Note: every value here is a machine-learned estimate of the named method's result; none was calculated or measured. Some random noise has been added.

The segregation energy (negative when the best interface site is more stable than a site inside the semiconductor) obtained with estimated r²SCAN for an extra F atom between lattice sites at the Si(001) face beneath a layer of Tb₂O₃ (remark: an idealized interface; a learned potential made the glass) is -3.4 eV.
With exchange and correlation described by estimated r²SCAN, the best-site segregation energy for an extra vanadium atom between lattice sites sitting between the CuGa₂ (relaxed from COD 1524302) film and the Ge(110) surface (remark: an idealized interface) is -2.88 eV.
Q: What is the estimated r²SCAN segregation energy (dopant energy at the best interface site minus that inside the semiconductor) for the Al_Si substitutional defect at the boundary between Si(001) and a film of ScNiSi (relaxed from COD 1523283) (remark: an idealized interface)? A: -1.2 eV.
The dopant segregation energy (positive if the dopant prefers the semiconductor interior to every interface site) that estimated r²SCAN assigns to TiB (relaxed from COD 9008946) on Si(001) with substitutional Sn on the Si site at the interface (remark: an idealized interface) is about -0.83 eV.
Using estimated r²SCAN, we find that the segregation energy (best interface site versus semiconductor bulk, negative values favour pile-up) for the S-on-Ge substitution at the boundary between Ge(001) and a film of Hf₅Sn₃ (remark: an idealized interface) is -3.7 eV.
Applied to one W atom in an interstitial position at the junction of CuGa₂ and Si(111) (remark: an idealized interface), estimated r²SCAN gives the interfacial segregation energy (energy at the preferred interface site, taking the semiconductor interior as zero) as about -1.5 eV.
The segregation energy that estimated r²SCAN assigns to Zn occupying one Si site sitting between the AlO₁.₂₉N₀.₁₄ film and the Si(001) surface (remark: an idealized interface; a learned potential made the glass) is -0.31 eV.
The entry for the C-on-Si substitution where Ta₂Si (CuAl2 type) meets Si(001) (remark: an idealized interface) records the estimated r²SCAN bulk-to-interface segregation energy as -0.6 eV.
